Q: What does ML-r²SCAN give for tricalcium tellurate (Ca3TeO6) (No. 146)?
A: The mean electron effective mass is 0.56 electron masses.

Q: What does ML-r2SCAN+U+rVV10 give for Al3MoO6 (No. 176)?
A: The bulk modulus is 193 GPa.

Task: estimate the ML-r2SCAN with HSE06 band edges result for TaRu on top of CdTe (001) (remark: this method failed a lab check).
Answer: electron barrier 0.44 eV

Q: What does ML-r2SCAN with HSE06 band edges give for ScSi on AlGaN2(000-1) (remark: this method failed a lab check)?
A: The electron barrier is 1.74 eV.

Q: What does ML-r2SCAN+rVV10 give for KMgNaSe4Sn (No. 89)?
A: The estimated band gap is 1.86 eV.

Task: estimate the ML-r²SCAN result for YAu on Si(001).
Answer: interface energy 0.24 J/m²

Q: What does ML-GGA-PBEsol give for Ge8C4N3 (C2/m)?
A: The shear modulus is 87 GPa.

Task: estimate the ML-r2SCAN+rVV10 with HSE06 band edges result for a film of LaSF (101) [P4/nmm] on CdBr2 (0001) [P63mc] [4H polytype].
Answer: valence offset (film less substrate) 1.76 eV

Q: What does ML-r²SCAN give for Ag2GeMgO4 (No. 5)?
A: The electronic permittivity by r2SCAN is 4.15.

Task: estimate the ML-r2SCAN+rVV10 with HSE06 band edges result for P63/m Nb3Te4(11-20) on R-3m RbLuO2(0001), fit 3 (remark: this method failed a lab check).
Answer: electron barrier 4.29 eV

Q: What does ML-r2SCAN+U give for a neutral vacancy on the tungsten sublattice in Ba2O6VW (No. 225) (W-rich regime)?
A: The formation energy is 2.43 eV.

Q: What does ML-r²SCAN give for a (20-1)-oriented As3Ga2Ni5 surface (No. 65)?
A: The adsorption energy of CH3 by r2SCAN is 0.57 eV.